Estimates from a network trained on simulations (not calculations)

Task: estimate the ML-DFT (r2SCAN) result for La2Rh4Sb3 (Cmce, #64).
Answer: formation energy -0.88 eV per atom

Q: What does ML-hybrid DFT (HSE06) give for a Cr-for-Y substitution in yttrium oxysulphide (P-3m1, #164) (remark: further charges may be stable)?
A: The transition level above valence band (0/-1) is 1.79 eV.

Task: estimate the ML-DFT (r2SCAN) result for amorphous Sc68Sn16Si16 oxynitride with 50% N (remark: a learned potential made the glass).
Answer: static dielectric constant 20.9

Q: What does ML-r2SCAN+rVV10 give for H19C12N6 (P-1, #2)?
A: The formation energy is -0.04 eV per atom.